# Neural-network predictions for known or invented materials (not simulated directly)

When cubic CuMnRuZn (F-43m, #216) is calculated with ML-r²SCAN, the wavelength of the reflectance dip is 480 nm.